# Neural-network predictions for possibly hypothetical materials

Rb2Ce2MgTe3Se3 [C2/m, monoclinic] by ML-r2SCAN+rVV10 -> estimated band-gap energy 0.76 eV
cubic rubidium oxide (110)/orthorhombic perovskite gadolinium orthogallate (100) stack by ML-r2SCAN+rVV10 with HSE06 band edges (remark: 4f levels left out) -> Ev(Rb2O) - Ev(GdGaO3) 2.43 eV
SrCu6Si2 [P4/mmm], (001) surface by ML-DFT-r2SCAN -> surface energy σ 1.12 J/m²
amorphous Al53As29Sc11Ti7 oxide by an ML model of a learned potential -> density (d) 3.40 g/cm^3
(110) CsCuO surface [I4/mmm, tetragonal] by ML-DFT-r2SCAN -> surface energy σ 0.21 J/m²
K2Mg2SeS2 [C2/m, monoclinic] by ML-r2SCAN+rVV10 -> hole eff. mass 1.60 m0
SiZrTaOx glass (Si:Zr:Ta = 50:41:9) by ML-r2SCAN+rVV10 (remark: a learned potential made the glass) -> mass per unit volume 3.97 g/cm^3
Pm-3m LaZn(110) on Fm-3m CaSe(100) by ML-r2SCAN+rVV10 with HSE06 band edges (remark: this method failed a lab check) -> n-type Schottky barrier 0.38 eV
(031) Ba3AlGe3 surface [Imm2, orthorhombic] by ML-DFT-r2SCAN -> surface energy σ 0.52 J/m²
(001) LiTi2N3 surface [P-1, triclinic] by ML-DFT-r2SCAN -> surface energy σ 1.09 J/m²
W2SnIr5 [Amm2, orthorhombic] by ML-DFT-r2SCAN -> Drude plasma energy ħΩ_p 3.36 eV
BiGaO3/strontium stannate on a (001) GdScO3 substrate by an ML model of a dielectric-dependent hybrid + SOC (remark: this method failed a lab check) -> Ec(SrSnO3) - Ec(BiGaO3) -0.17 eV
CoRh2Pt9 [P4/mmm, tetragonal] by ML-DFT-r2SCAN -> Drude plasma energy ħΩ_p 5.56 eV
Co–Ni–Ta glass (81 at.% Co, 10 at.% Ni and 9 at.% Ta) by ML-DFT-r2SCAN (remark: a learned potential made the glass) -> formation energy per atom 0.08 eV/atom
cubic boron nitride (110)/orthorhombic silicon disulfide (010) stack by ML-r2SCAN+rVV10 with HSE06 band edges -> Ev(BN) - Ev(SiS2) -0.92 eV
(10-1) Rb2CS3 surface [C2/c, monoclinic] by ML-DFT-r2SCAN -> surface energy σ 0.15 J/m²